# Surrogate-model predictions for real and hypothetical materials

[ML-r2SCAN meta-GGA] BaLa₂O₆V (space group Fm-3m): enthalpy of formation = -3.3 eV/atom
[ML-r²SCAN+D3] amorphous Ge13Sb5Se82 (remark: a learned potential made the glass): energy of formation per atom = 0.0 eV/atom
[ML-r²SCAN+rVV10] YVO₄ (110)–RuAl (110) interface (remark: this method failed a lab check): work of separation (WoS) = 1.1 J m-2
[ML-r2SCAN meta-GGA] Ho₃Ni₃Sb (space group Cmcm): shear modulus G = 32 GPa